Machine-learning estimates, not calculations

compound	space group	system	functional	remark	result
alpha-SnO	P4/nmm	nearest-neighbor pair of Sr at a Sn site and a Cu_Sn substitution	ML-predicted HSE06	-	binding energy for E_F pinned at mid-gap 0.17 eV
InP	F-43m	K in interstitial configuration in the +1 charge state, zinc-blende	ML-r2SCAN	-	diffusion barrier 1.21 eV
silicon	-	first-neighbour pair formed by an extra Cr atom between lattice sites and an interstitial Si atom	ML-predicted HSE06	shallow levels aren't counted	transition level for +1/0 relative to the VBM 0.42 eV
ferroelectric orthorhombic HfO2	-	P on the Hf sublattice and Mg on the Hf sublattice on neighbouring sites	ML-predicted HSE06	-	energy gain upon Mg_Hf(-2) + P_Hf(+1) → Mg_Hf–P_Hf(-1) 0.76 eV
α-quartz SiO2	P3221	Fe_Si-F_i complex	ML-estimated HSE06	-	binding energy (positive if they attract) (between neutral defects) 1.49 eV
β-Si3N4	-	Br on N's site next to P on Si's site	surrogate HSE06	shallow levels aren't counted	ε(-1/-3) − E_V 5.05 eV
2H-MoS2	P63/mmc	interstitial hydrogen beside a Ca_Mo substitution	surrogate HSE06	-	binding energy with pair and constituents neutral 1.88 eV
quartz-type GeO2	-	one Ti atom in place of a host Ge atom directly beside Y at a site normally held by Ge	ML-HSE06	shallow levels aren't counted	location of ε(+1/0) above the valence band edge 1.32 eV